Surrogate-model predictions for possibly hypothetical materials (not simulated directly).

ML-r2SCAN+rVV10 run on glassy barium hafnium yttrium oxide (Hf/(Ba+Hf+Y) = 0.32, Y/(Ba+Hf+Y) = 0.21) (remark: a learned potential made the glass) finished: material density = 6.35 g/cm3